Formula; Space group; Case; Functional; E_form [eV]
tetragonal TlBi₂O₄Cl; P4/mmm, no. 123; neutral oxygen vacancy (V_O), O-rich; ML-r2SCAN meta-GGA; 2.16
trigonal Rb₃LiRu₂O₈; P3̄m1, no. 164; neutral oxygen vacancy (V_O), O-rich; ML-r2SCAN meta-GGA; 1.80